Estimated by a model fitted to DFT

formula; space group; system; method; result
cubic BAs; F-43m; Mg on B's site next to Si on B's site; estimated HSE06 hybrid DFT; binding energy Eb ((Mg_B-Si_B)× formed from Mg_B′ + Si_B•, energy released on pairing) 0.39 eV
ZnSe; F-43m; Br migration by the interstitial mechanism, zinc-blende, charge +1; ML-r2SCAN meta-GGA; migration barrier 0.58 eV
indium monophosphide (InP); -; carbon incorporated on the phosphorus sublattice paired with beryllium incorporated on the indium sublattice; ML-predicted HSE06 hybrid DFT; binding energy Eb ((Be_In-C_P)• formed from Be_In′ + C_P′ + 3 h⁺, energy released on pairing) 0.16 eV
3C-carborundum; F4̄3m; indium incorporated on the carbon sublattice paired with boron incorporated on the silicon sublattice; surrogate HSE06 hybrid DFT; binding energy Eb ((B_Si-In_C)• formed from B_Si× + In_C•, energy released on pairing) 2.99 eV